{"compound": "LiBaSb", "space_group": "P63/mmc", "method": "ML-r²SCAN+rVV10 shifted to the HSE06 gap", "direct absorption at 589 nm [per μm]": 13.0}
{"compound": "CsLi2PSe4", "space_group": "I222", "method": "ML-r²SCAN+rVV10", "electron density of states mass [m_e]": 0.62}
{"compound": "Zn5GaIr6", "space_group": "Immm", "method": "ML-r²SCAN", "reflectance (450 nm) [%]": 46.0}
{"compound": "Mg3Zn2Ag5Se5F5", "space_group": "Cm", "method": "ML-r²SCAN", "elastic constant (C66) [GPa]": 15.5}
{"compound": "MgGa2Te2O2", "space_group": "R-3m", "system": "at a temperature of 300 K", "method": "ML-r²SCAN+rVV10", "lattice thermal conductivity [W/(m K)]": 6.4}
{"compound": "Bi2Pd3S6O3", "space_group": "P21/m", "system": "(110) surface plane, from the bulk band edges", "method": "ML-HSE06", "electron affinity [eV]": 4.54}
{"compound": "Nd13Lu3O24", "space_group": "P1", "method": "ML-r²SCAN", "elastic constant (C66) [GPa]": 58.5}
{"compound": "Y6CuO2N3", "space_group": "C2/m", "method": "ML-r²SCAN", "resistivity times mean free path [×10⁻¹⁶ Ω m²]": 25.6}
{"compound": "Fe12Ag18Ir5Rh25", "space_group": "Pm", "method": "ML-r²SCAN", "daylight through a 10 nm film [%]": 16.1}
{"compound": "Sr5V3O12Cl", "space_group": "P63/m", "method": "ML-r²SCAN", "vibrational free energy (200 K) [meV/atom]": 46.8}
{"compound": "arsenopyrite-type IrN2", "system": "Ni(i) center", "method": "ML-r²SCAN, against HSE06's band edges", "defect's deepest level, from the nearer band edge [eV]": 0.354}
{"compound": "Mg5AlBi4", "space_group": "C2/m", "method": "ML-r²SCAN+rVV10", "interband ε2 (1.5 eV)": 12.6}